Crystal, Space group, System, Theory, Remark, Energy of formation for net charge 0 with the electron chemical potential at the VBM [eV]
barium yttrium silver selenide (BaYAgSe3), "Cmcm, no. 63", "substitutional Sr on the Ag site, in the growth that favours it most", ML-r2SCAN+rVV10 with HSE06 band edges, further charges may be stable, 4.12
Y3SbZrSe7, "P63, no. 173", "substitutional Gd on the Y site, in the growth that favours it most", ML-r2SCAN with HSE06 band edges, further charges may be stable, -0.09
BZnPSe, R-3m, "Si on B's site, in the growth that favours it most", ML-r2SCAN with HSE06 band edges, further charges may be stable, 2.30
yttrium selenide (Y2Se3), "C2/m, no. 12", "substitutional As on the Se site, in the growth that favours it most", ML-r2SCAN+rVV10 with HSE06 band edges, further charges may be stable, 1.51
calcium strontium oxide (CaSr2O3), "P-3m1, no. 164", "substitutional N on the O site, in the growth that favours it most", ML-r2SCAN with HSE06 band edges, further charges may be stable, 1.08
PbTeSe2, "Pm, no. 6", "substitutional Sb on the Se site, in the growth that favours it most", ML-r2SCAN+rVV10 with HSE06 band edges, further charges may be stable, 1.13
InPbCaNaSe4, "Imma, no. 74", "Pb vacancy, in the growth that favours it most", ML-r2SCAN+rVV10 with HSE06 band edges, further charges may be stable, 0.94
gallium phosphide (GaP), "P63mc, no. 186", "substitutional Si on the Ga site, in the growth that favours it most", ML-r2SCAN with HSE06 band edges, further charges may be stable, 1.32
calcium magnesium arsenide (CaMg2As2), "P-3m1, no. 164", "substitutional Au on the Ca site, in the growth that favours it most", ML-r2SCAN with HSE06 band edges, further charges may be stable, 1.56
niobium ruthenium antimonide (NbRuSb), "F-43m, no. 216", "substitutional Sn on the Sb site, in the growth that favours it most", ML-r2SCAN with HSE06 band edges, further charges may be stable, 0.77
titanium oxide (TiO2), "P63/mmc, no. 194", "H interstitial defect, in the growth that favours it most", ML-r2SCAN+rVV10 with HSE06 band edges, further charges may be stable, 1.21
Pb2SO4Cl2, "C2/c, no. 15", "antisite O on the Cl sublattice, in the growth that favours it most", ML-r2SCAN with HSE06 band edges, further charges may be stable, 1.63
TlLiSiF6, "P312, no. 149", "Li vacancy, in the growth that favours it most", ML-r2SCAN with HSE06 band edges, further charges may be stable, 1.47
manganese phosphide (MnP3), "Im-3, no. 204", "substitutional N on the P site, in the growth that favours it most", ML-r2SCAN with HSE06 band edges, further charges may be stable, 2.53
cadmium tin telluride (CdSnTe2), "P3m1, no. 156", "Sn self-interstitial, in the growth that favours it most", ML-r2SCAN+rVV10 with HSE06 band edges, further charges may be stable, 1.77
K3OCl, "Pm-3m, no. 221", "Cl self-interstitial, in the growth that favours it most", ML-r2SCAN+rVV10 with HSE06 band edges, further charges may be stable, 2.28